Estimates from a network trained on simulations (not simulated directly)

| compound | symmetry | functional | bulk modulus B [GPa] |
|---|---|---|---|
| NdTiGe | P4/nmm, No. 129 | ML-r2SCAN meta-GGA | 80 |
| Mg2PtSi2 | P4/mbm | ML-r2SCAN meta-GGA | 107 |
| Cu3InS4 | Pmn21, No. 31 | ML-r2SCAN meta-GGA | 81 |
| Y4Sc3Ga9Ru2 | Pnma, No. 62 | ML-r2SCAN meta-GGA | 93 |
| Ca5Nd4In4Bi8 | C2, No. 5 | ML-r2SCAN meta-GGA | 44.1 |
| ScZnGaTe4 | I222, No. 23 | ML-r2SCAN+rVV10 | 33.9 |
| Nb4MoS4 | I4/m, No. 87 | ML-r2SCAN meta-GGA | 136 |
| ZnNi4O5 | I4/m, No. 87 | ML-r2SCAN+U | 211 |